Surrogate-model predictions for materials that may not exist (not simulated directly):

Q: What does ML-DFT-r2SCAN give for Sr2CuB4O10 (P2_1/c) (remark: without LO-TO splitting)?
A: The top optical phonon is 1376 cm⁻¹.

Q: What does ML-DFT-r2SCAN give for Ir2Ta2GeSi (P-4m2) (remark: without LO-TO splitting)?
A: The top optical phonon is 304 cm⁻¹.

Task: estimate the ML-DFT-r2SCAN result for GaAlCa2Sr2Si2N2 (P-1) (remark: without LO-TO splitting).
Answer: top optical phonon 696 cm⁻¹

Q: What does ML-DFT-r2SCAN give for V3O4F (P2/c) (remark: without LO-TO splitting)?
A: The top optical phonon is 684 cm⁻¹.

Task: estimate the ML-DFT-r2SCAN result for SrCaU2O8 (P-1) (remark: without LO-TO splitting).
Answer: top optical phonon 756 cm⁻¹

Task: estimate the ML-r²SCAN+U result for lithium ditellurite (Li2Te2O5) (P4_2/m) (remark: without LO-TO splitting).
Answer: top optical phonon 780 cm⁻¹

Task: estimate the ML-r²SCANh result for TaLi5O5 (C2/m) (remark: without LO-TO splitting).
Answer: top optical phonon 815 cm⁻¹

Q: What does ML-r²SCAN+rVV10 give for calcium monoaluminate (CaAl2O4) (P2_1) (remark: without LO-TO splitting)?
A: The top optical phonon is 912 cm⁻¹.

Q: What does ML-DFT-r2SCAN give for Ba2YLa2O6I (P2_1/m) (remark: without LO-TO splitting)?
A: The top optical phonon is 579 cm⁻¹.

Task: estimate the ML-DFT-r2SCAN result for W2In6V11C4 (P6_3/mmc) (remark: without LO-TO splitting).
Answer: top optical phonon 689 cm⁻¹

Task: estimate the ML-DFT-r2SCAN result for NiS2 (Pnnm) (remark: without LO-TO splitting).
Answer: top optical phonon 464 cm⁻¹

Task: estimate the ML-DFT-r2SCAN result for AgPd (Pm-3m) (remark: without LO-TO splitting).
Answer: top optical phonon 178 cm⁻¹

Task: estimate the ML-DFT-r2SCAN result for In3LaCaOS6 (P2_1) (remark: without LO-TO splitting).
Answer: top optical phonon 510 cm⁻¹

Q: What does ML-r²SCAN+rVV10 give for Sc2La3Sb15Se30 (C2/c) (remark: without LO-TO splitting)?
A: The top optical phonon is 245 cm⁻¹.

Task: estimate the ML-DFT-r2SCAN result for Ir3Co4InY22 (P4/mmm) (remark: without LO-TO splitting).
Answer: top optical phonon 201 cm⁻¹

Task: estimate the ML-DFT-r2SCAN result for K4LuAl3S2O14 (Pbcm) (remark: without LO-TO splitting).
Answer: top optical phonon 1190 cm⁻¹